Machine-learning estimates, not calculations

| formula | theory | remark | result |
|---|---|---|---|
| D022 NbGa3(001) deposited on cubic YNiBi(110) | ML-estimated r2SCAN+rVV10 | this method failed a lab check: work of separation | separation work 2.13 J/m2 |
| MgWO4(010) (wolframite type) covered by CuZn(110) | ML-estimated r2SCAN+rVV10 | this method failed a lab check: a work of adhesion's change between two substrates | ideal work of separation (W_sep) 0.54 J/m2 |
| hexagonal PtSn(10-10) deposited on tetragonal Cu2S(100) | ML-estimated r2SCAN+rVV10 | this method failed a lab check: work of separation | separation work 1.06 J/m2 |
| tetragonal WSi2(101) deposited on tetragonal V3B2(110) | ML-estimated r2SCAN+rVV10 | - | separation work 4.59 J/m2 |
| rhombohedral NiS(11-20) deposited on TaN(11-20) [P-62m] | ML-estimated r2SCAN+rVV10 | - | separation work 0.83 J/m2 |
| tetragonal Zr3GeO8(001) deposited on orthorhombic ZnSiN2(010) | ML-estimated r2SCAN+rVV10 | - | separation work 2.99 J/m2 |
| cubic MgPd(110) deposited on tetragonal Zr3GeO8(001) | ML-estimated r2SCAN+rVV10 | this method failed a lab check: work of separation | separation work 1.42 J/m2 |
| delafossite PtCoO2(01-12) deposited on cubic ZnSe(110) | ML-estimated r2SCAN+rVV10 | this method failed a lab check: work of separation | separation work 0.67 J/m2 |
| rhombohedral Zr3O(0001) deposited on cubic BAs(100) | ML-estimated r2SCAN+rVV10 | this method failed a lab check: work of separation | separation work 3.85 J/m2 |
| cubic PdCu3(111) deposited on monoclinic HfSe3(001) | ML-estimated r2SCAN+rVV10 | this method failed a lab check: work of separation | separation work 1.31 J/m2 |
| Fm-3m HfB12(100) on Pm-3m Ba3SnO(110) | ML-estimated r2SCAN+rVV10 | - | separation work 1.34 J/m2 |
| hexagonal Ti(10-10) deposited on cubic V3Si(100) | ML-estimated r2SCAN+rVV10 | - | separation work 4.89 J/m2 |
| SiO2(101) [I-42d] deposited on trigonal CaCd2Sb2(01-11) | ML-estimated r2SCAN+rVV10 | - | separation work 2.11 J/m2 |
| hexagonal Nb5N6(10-12) deposited on tetragonal TaAs(001) | ML-estimated r2SCAN+rVV10 | - | separation work 3.92 J/m2 |
| α-W(111) deposited on cubic LaNi2(111) | ML-estimated r2SCAN+rVV10 | - | separation work 3.34 J/m2 |
| cubic YH2(111) deposited on hexagonal Ru7B3(0001) | ML-estimated r2SCAN+rVV10 | - | separation work 3.55 J/m2 |
| P3121 IrGe4(0001) on Pm-3m HoTl(111) | ML-estimated r2SCAN+rVV10 | - | separation work 2.62 J/m2 |
| Fm-3m Xe(111) on F-43m GaP(111)B | ML-estimated r2SCAN+rVV10 | - | separation work 0.18 J/m2 |
| P4132 Ta3Al2C(110) on Fm-3m Ni(110) | ML-estimated r2SCAN+rVV10 | - | separation work 4.47 J/m2 |
| Pm-3n Mo3Si(100) on Fm-3m K2PtCl6(100) | ML-estimated r2SCAN+rVV10 | this method failed a lab check: work of separation | separation work 1.66 J/m2 |
| cubic Ir(110) deposited on cubic BaMoO3(111) | ML-estimated r2SCAN+rVV10 | - | separation work 4.02 J/m2 |
| Pnma Ru4Si3(001) on Fm-3m VH2(111) | ML-estimated r2SCAN+rVV10 | - | separation work 2.85 J/m2 |
| orthorhombic LaRh(010) deposited on tetragonal TiSb2(101) | ML-estimated r2SCAN+rVV10 | - | separation work 1.64 J/m2 |
| pyrite-type PdAs2(111) deposited on tetragonal TiAl(001) | ML-estimated r2SCAN+rVV10 | - | separation work 4.04 J/m2 |